A fitted model's guesses (not first-principles results):

Zr3AlHf2 (P6_3/mmc, No. 194) was studied in ML-r2SCAN (remark: without LO-TO splitting), where its top optical phonon equals 240 cm-1.
Within ML-r2SCAN, the (100) facet of YHf3N4 (Pm-3m, No. 221) is found to have an adsorption energy of O by r2SCAN of -1.77 eV.